Properties predicted by machine learning for known or invented materials (not first-principles results).

I-42d AgGaSe2(101) on Cmc21 Si2N2O(110) by ML-r2SCAN+rVV10 (remark: this method failed a lab check) → work of separation W_sep 1.02 J m⁻²
rhombohedral Al2O3(0001)/Hf3Al3C5(0001) by ML-r2SCAN+rVV10 (remark: this method failed a lab check) → work of separation W_sep 2.25 J m⁻²
P-3m1 Co2AlSi2(0001) on P21/c ZrO2(110) by ML-r2SCAN+rVV10 (remark: this method failed a lab check) → work of separation W_sep 1.48 J m⁻²
TaSe3(001)/WO3(001) by ML-r2SCAN+rVV10 (remark: this method failed a lab check) → work of separation W_sep 0.30 J m⁻²